Machine-learning estimates, not calculations

- Cmcm Ta3N5(001) on P-3m1 Pr2O2S(0001): ML-r²SCAN+rVV10 work of separation 1.68 J/m²
- cubic LuS(100) grown on tetragonal CuAlSe2(110): ML-r²SCAN+rVV10 (remark: this method failed a lab check: work of separation) work of separation 0.95 J/m²
- Sr(001)/MgO(110) (rock salt structure) stack: ML-r²SCAN+rVV10 (remark: this method failed a lab check: a work of adhesion's change between two substrates) work of separation 1.46 J/m²
- Ti(0001)/B-terminated TiB2(0001) (aluminium diboride structure) stack: ML-r²SCAN+rVV10 (remark: this method has passed no lab check, and failed one on pairs that react) work of separation 8.33 J/m²
- tetragonal TlAlF4(001) grown on orthorhombic GeAsSe(001): ML-r²SCAN+rVV10 work of separation 0.2 J/m²
- P63/mmc AlTi4N3(0001) on P42/nmc ZrO2(100): ML-r²SCAN+rVV10 (remark: this method failed a lab check: work of separation) work of separation 2.54 J/m²
- Pm-3m TbMg(111) on P-3m1 Ta2C(0001): ML-r²SCAN+rVV10 work of separation 2.85 J/m²
- Cu(111)/CaO(110) (rock salt structure) stack: ML-r²SCAN+rVV10 (remark: this method failed a lab check: a work of adhesion's change between two substrates) work of separation 1.42 J/m²
- cubic V3Ge(110) grown on cubic SiGe(110): ML-r²SCAN+rVV10 (remark: this method failed a lab check: work of separation) work of separation 4.16 J/m²
- tetragonal BaTiO3(100) grown on monoclinic Te2O5(100): ML-r²SCAN+rVV10 work of separation 0.91 J/m²
- hexagonal TaS2(0001) grown on trigonal HfS2(0001): ML-r²SCAN+rVV10 (remark: this method failed a lab check: work of separation) work of separation 0.29 J/m²
- fcc Pt(110) grown on ε-ZnO2H2(001): ML-r²SCAN+rVV10 (remark: this method failed a lab check: work of separation) work of separation 1.35 J/m²
- C15 YNi2(111) grown on cubic SrTl(111): ML-r²SCAN+rVV10 work of separation 1.92 J/m²
- Im-3m Li(100) on R-3m HgIn(10-14): ML-r²SCAN+rVV10 work of separation 1.8 J/m²
- R-3m Bi4Se3(0001) on P63/m Si3N4(0001): ML-r²SCAN+rVV10 (remark: this method failed a lab check: work of separation) work of separation 1.2 J/m²
- cubic YZn(110) grown on WC-type ZrTe(10-10): ML-r²SCAN+rVV10 work of separation 1.42 J/m²
- tetragonal Fe2B(001) grown on hexagonal Ti2AlC(0001): ML-r²SCAN+rVV10 work of separation 4.99 J/m²
- bcc V(111) grown on rhombohedral Pt2Te3(0001): ML-r²SCAN+rVV10 work of separation 2.94 J/m²
- Ce(001)/Ta2Si(112) (CuAl2 structure) stack: ML-r²SCAN+rVV10 (remark: this method has passed no lab check, and failed one on pairs that react) work of separation 3.2 J/m²
- rhombohedral PdCoO2(01-12) grown on trigonal CaMg2As2(10-11): ML-r²SCAN+rVV10 (remark: this method failed a lab check: work of separation) work of separation 1.01 J/m²
- orthorhombic Sr2PdO3(101) grown on rhombohedral Al4C3(0001): ML-r²SCAN+rVV10 work of separation 0.92 J/m²
- rhombohedral GeTe(11-20) grown on wolframite InNbO4(110): ML-r²SCAN+rVV10 work of separation 0.74 J/m²
- bcc V(100) grown on cubic ErSb(100): ML-r²SCAN+rVV10 work of separation 2.85 J/m²
- tetragonal SrO2(001) grown on tetragonal CaHCl(001): ML-r²SCAN+rVV10 work of separation 0.25 J/m²
- P63/mmc Ru(0001) on Cmmm Ta5B6(010): ML-r²SCAN+rVV10 work of separation 6.61 J/m²
- I41/amd Sn(100) on P-6m2 ZrTe(11-20): ML-r²SCAN+rVV10 work of separation 1.25 J/m²
- RuAl(110)/CaO(001) (rock salt structure) stack: ML-r²SCAN+rVV10 (remark: this method failed a lab check: a work of adhesion's change between two substrates) work of separation 1.06 J/m²
- Sr(111)/VC(001) (rock salt structure) stack: ML-r²SCAN+rVV10 (remark: this method has passed no lab check, and failed one on pairs that react) work of separation 1.65 J/m²
- cubic SrS(100) grown on orthorhombic BaBr2(100): ML-r²SCAN+rVV10 work of separation 0.34 J/m²
- tetragonal Ba4As2O(101) grown on antifluorite K2S(111): ML-r²SCAN+rVV10 work of separation 0.51 J/m²
- L12 ThRh3(111) grown on hcp Tl(10-10): ML-r²SCAN+rVV10 work of separation 2.2 J/m²
- orthorhombic Ni3B(001) grown on bcc Li(100): ML-r²SCAN+rVV10 work of separation 2.78 J/m²